Estimates for ideal, clean interfaces

{"formula": "trigonal Sc2C(0001)/hexagonal MgB2(10-11) stack", "xc": "estimated r2SCAN+rVV10", "work of separation [J/m²]": 3.18}
{"formula": "monoclinic Ni3Sn4(20-1)/rhombohedral TlBiTe2(0001) stack", "xc": "estimated r2SCAN+rVV10", "remark": "this method failed a lab check: work of separation", "work of separation [J/m²]": 0.74}